Surrogate-model predictions

Formula & Method & Remark & W_sep [J/m2] \\
\hline
I4/mcm Ni2B(110) on R-3m KHoS2(10-11) & ML-estimated r²SCAN+rVV10 & this method failed a lab check: work of separation & 1.31 \\
Pm-3m LuMg(111) on P63/mmc AuSn(10-11) & ML-estimated r²SCAN+rVV10 & - & 3.24 \\
orthorhombic Nb2C (100) deposited on hexagonal Hf2S (10-12) & ML-estimated r²SCAN+rVV10 & - & 3.53 \\
P63/mmc Os(0001) on P63/mmc Zr(10-10) & ML-estimated r²SCAN+rVV10 & - & 5.19 \\
Pm-3m RbCaF3(110) on R-3m B6As(10-11) & ML-estimated r²SCAN+rVV10 & - & 1.32 \\
W(110) on C(001) (diamond structure) & ML-estimated r²SCAN+rVV10 & this method failed its lab check & 4.12 \\
orthorhombic Co2Si (001) deposited on tetragonal ZrO2 (001) & ML-estimated r²SCAN+rVV10 & this method failed a lab check: work of separation & 1.42 \\
tetragonal CuAu (001) deposited on tetragonal ZnSnP2 (100) & ML-estimated r²SCAN+rVV10 & this method failed a lab check: work of separation & 2.12 \\
orthorhombic PdF4 (010) deposited on cubic SrTiO3 (100) & ML-estimated r²SCAN+rVV10 & - & 1.88 \\
P63/mmc NiAs(10-10) on I4/mcm Nb5Si3(110) & ML-estimated r²SCAN+rVV10 & - & 3.16 \\
rhombohedral BaTiO3 (11-20) deposited on orthorhombic HfGeTe4 (010) & ML-estimated r²SCAN+rVV10 & - & 0.39 \\
P21/m HfTe3(001) on Pa-3 CuS2(100) & ML-estimated r²SCAN+rVV10 & - & 0.32 \\
trigonal Ag2F (10-10) deposited on tetragonal CuAl2 (110) & ML-estimated r²SCAN+rVV10 & - & 2.47 \\
bcc K (100) deposited on cubic MgSe (100) & ML-estimated r²SCAN+rVV10 & this method failed a lab check: work of separation & 0.43 \\
I4/mmm Sr2TiO4(001) on Pm-3m KMgF3(100) & ML-estimated r²SCAN+rVV10 & - & 1.98 \\
orthorhombic Pd3S (001) deposited on cubic CoSi (100) & ML-estimated r²SCAN+rVV10 & - & 3.09 \\
D88 Ti5Si3 (0001) deposited on tetragonal PdHg (110) & ML-estimated r²SCAN+rVV10 & - & 2.99 \\
hexagonal NbB2 (0001) deposited on α2-Ti3Al (20-21) & ML-estimated r²SCAN+rVV10 & - & 5.81 \\
orthorhombic Cu3Sn (100) deposited on hexagonal TaB2 (10-12) & ML-estimated r²SCAN+rVV10 & - & 2.94 \\
cubic NiMnSb (111) deposited on hexagonal CdS (0001)B & ML-estimated r²SCAN+rVV10 & this method failed a lab check: work of separation & 1.85 \\
rhombohedral PdCoO2 (01-12) deposited on rhombohedral LiRhO2 (10-14) & ML-estimated r²SCAN+rVV10 & this method failed a lab check: work of separation & 2.23 \\
Ce(111) on B-ended ScB2(11−21) (aluminium diboride structure) & ML-estimated r²SCAN+rVV10 & this method has passed no lab check, and failed one on pairs that react & 4.02 \\
C40 TaGe2 (0001) deposited on tetragonal ZrSiS (001) & ML-estimated r²SCAN+rVV10 & - & 1.05 \\
orthorhombic Au2O3 (010) deposited on cubic BaF2 (110) & ML-estimated r²SCAN+rVV10 & - & 0.97 \\
P21/c ZnAs2(100) on R-3m NaInSe2(01-12) & ML-estimated r²SCAN+rVV10 & - & 0.51 \\
P42/nmc Nb4O5(201) on Fm-3m HgF2(111) & ML-estimated r²SCAN+rVV10 & this method failed a lab check: work of separation & 3.15 \\
δ-Ni2Si (001) deposited on rhombohedral Bi2Te2S (0001) & ML-estimated r²SCAN+rVV10 & this method failed a lab check: work of separation & 0.98 \\
cubic Ge (100) deposited on trigonal Pr2O2S (0001) & ML-estimated r²SCAN+rVV10 & - & 0.79 \\
tetragonal AlInAs2 (100) [zincblende (110)] deposited on rhombohedral Ba3Nb2O8 (01-12) & ML-estimated r²SCAN+rVV10 & - & 1.43 \\
Nb (110) coating on TaN-terminated ε-Fe2N-type Ta2N (11−21) & ML-estimated r²SCAN+rVV10 & this method has passed no lab check, and failed one on pairs that react & 4.24 \\
orthorhombic SrCO3 (001) deposited on hexagonal WSe2 (0001) & ML-estimated r²SCAN+rVV10 & - & 0.33 \\
hexagonal Sr (0001) deposited on cubic RbH (110) & ML-estimated r²SCAN+rVV10 & this method failed a lab check: work of separation & 0.51 \\